Within ML-r2SCAN, InW3B4 (Pmm2) is found to have an imaginary part of the interband dielectric function at 1 eV of 31.4.